Values estimated by a neural network (not first-principles results)

[ML-r2SCAN+rVV10] Al4Cr2SeS7 (Fd-3m): predicted band-gap energy = 0.00 eV
[ML-r2SCAN+rVV10 with HSE06 band edges] EuK₂MgSb₂ (Pmc2₁, no. 26), H in an interstitial position (Hᵢ) (remark: further charges may be stable): acceptor ionization energy (−/0) = 0.61 eV
[ML-r2SCAN+rVV10] Pt3Sn(111) on TaN-ended TaN(10−11) (tungsten carbide structure) (remark: this method failed a lab check): reversible work per unit area to separate the interface into two free surfaces = 3.26 J m-2
[ML-r2SCAN] KO₈P₂Sb (P-3, no. 147): effective hole mass = 3.8 m_e
[ML-r2SCAN+U] Fe₅O₁₁OsSr (Pnma, no. 62), for T = 300 K: lattice contribution to thermal conductivity in the isotopically pure limit = 3.7 W m⁻¹ K⁻¹
[ML-r2SCAN+rVV10] amorphous Hf₁₃.₉Ta₁₁Ti₆.₆O₆₈.₅ (remark: a learned potential made the glass): mass density = 7.79 g/cc
[ML-r2SCAN+rVV10] AgO₆Sb₂ (Cccm, no. 66): ΔE_f = -1.18 eV per atom
[ML-HSE06] Ru₂SiTi (C2/c, no. 15): predicted band-gap energy = 0.63 eV
[ML-r2SCAN with HSE06's shift] amorphous Ti₁₈Ta₉.₂Al₅.₆O₆₇.₃ (remark: a learned potential made the glass; this method failed a lab check): predicted E_Tauc = 4.20 eV
[ML-r2SCAN+rVV10 with HSE06 band edges] I4/m Ti4O5(101) on F-43m InSb(111)A (remark: this method failed a lab check): Schottky barrier to the conduction band = -0.12 eV
[ML-r2SCAN] N₁₀OSn₁₀(1 0 2) slab (P4/mmm, no. 123): workfunction = 4.33 eV
[ML-RPBE] CuIn₃P₂Te₂(0 1 0) slab (Pc, no. 7): energy of nitrogen adsorption with the revised Perdew–Burke–Ernzerhof (RPBE) functional = 1.67 eV
[ML-r2SCAN] Pd₂PtSb₄(3 1 0) slab (C2/m, no. 12): surface energy σ = 0.69 J m-2
[ML-HSE06] ordered FrI₀.₂₅Br₀.₇₅(1 0 0) slab (Cmmm, no. 65), from the bulk band edges: VBM depth below vacuum = 5.82 eV
[ML-r2SCAN] Be₂CaF₉Rb₃ (P-1, no. 2): effective hole mass = 25.5 m_e
[ML-r2SCAN] amorphous SiO2/HfO2 with an oxide layer of 75% B and 25% Mo (remark: a learned potential made the glass; this method failed a lab check; the HfO2 is largely crystalline): V_th shift = -0.197 V
[ML-r2SCAN with HSE06 band edges] brownmillerite-type Al₂Ca₂O₅, Li-on-Ca substitution (Li_{Ca}), under the most favorable growth conditions for the defect (remark: further charges may be stable): defect formation energy at mid-gap = 0.05 eV
[ML-r2SCAN] InLaPt(1 0 0) slab (Pnma, no. 62): surface energy σ = 1.10 J m-2
[ML-r2SCAN+rVV10 with HSE06 band edges] Ac₂O₃(0001)/Sr₃Sn₂O₇(100) stack: band offset VBM(film) − VBM(substrate) = 0.60 eV
[ML-r2SCAN] ordered Cs₀.₅Na₀.₅SH(3 1 0) slab (I4/m, no. 87): surface energy σ = 0.18 J m-2
[ML-r2SCAN+rVV10] amorphous Fe57Ta37Ba6 oxide (remark: a learned potential made the glass): mass density = 6.51 g/cc
[ML-r2SCAN] CaSeTeZn (P3, no. 143): electronic dielectric constant = 6.30
[ML-GW (G0W0@r2SCAN)] As₇B₈Sb (F-43m, no. 216): predicted band-gap energy = 1.86 eV
[ML-r2SCAN] CaSe₆Tl₄(0 1 0) slab (C2/m, no. 12): surface energy σ = 0.21 J m-2